1. glassy AlHfScTaO<sub>x</sub>N<sub>y</sub> (Al:Hf:Sc:Ta = 40:23:22:15, O:N = 81:19): ML-r²SCAN (remark: a learned potential made the glass) ε(0) 16.6
2. amorphous Ba62Hf22Al16 oxide: ML-r²SCAN (remark: a learned potential made the glass) ε(0) 15.1